A fitted model's guesses for possibly hypothetical materials

- Hf4Sc6Al5Au40 (space group Immm, No. 71): ML-DFT-r2SCAN density of states at the Fermi level 0.359 per eV per atom
- Pt7Si2As (space group I4/mmm): ML-DFT-r2SCAN minimum Drude plasma frequency over polarization directions 3.55 eV
- PuTi3B2S3 (space group P-6m2, No. 187): ML-DFT-r2SCAN imaginary dielectric function ε_2 (interband only) at 1.25 eV 22.9
- YAg2Si (space group P63/mmc): ML-DFT-r2SCAN volume per atom 19.6 A^3/atom
- melt-quenched amorphous Ca0.53Si0.47O0.426N0.696: ML-r2SCAN with HSE06's shift (remark: a learned potential made the glass; this method failed a lab check) refractive index at 633 nm 1.955
- La8Mn3AlAu7 (space group P3m1): ML-DFT-r2SCAN max. plasma freq. 1.97 eV
- film of Mo(110) on α-MoB-structured WB(110): ML-r2SCAN+rVV10 (remark: this method failed a lab check) effective work of adhesion min(W_sep, 2γ_metal) 4.85 J m⁻²
- Al2Te2S (space group I41md): ML-r2SCAN+rVV10 c-axis electron effective mass 0.62 m_e
- Sc4CaCu2Al (space group R-3m, No. 166): ML-DFT-r2SCAN density 3.60 g/cm³
- YLuTe3 (space group R3m, No. 160): ML-r2SCAN+rVV10 and r2SCAN maximum longitudinal piezoelectric strain coefficient 8.0 pC/N
- Ag3Sc3ZrS8 (space group P21, No. 4): ML-r2SCAN shifted to the HSE06 gap estimated optical absorption onset relative to E_g 0.329 eV
- C6H16FeBr2O6P2 (space group P-1, No. 2): ML-r2SCAN+SOC valence-band spin splitting 0.00 meV